Calculated results with some random noise added

When a vacancy–vacancy defect pair (V_Mo–V_Mo) in molybdenite (molybdenum disulfide) (P6_3/mmc) is calculated with approximate HSE (remark: v_Mo–v_Mo(-1) can rearrange into a lower defect; v_Mo–v_Mo can rearrange into a lower defect; the host may rearrange around v_Mo–v_Mo(-1)), the pair binding energy for (V_Mo-V_Mo)^{1-} from V_Mo^{1-} + V_Mo^{0} (positive = bound) is 2.47 eV.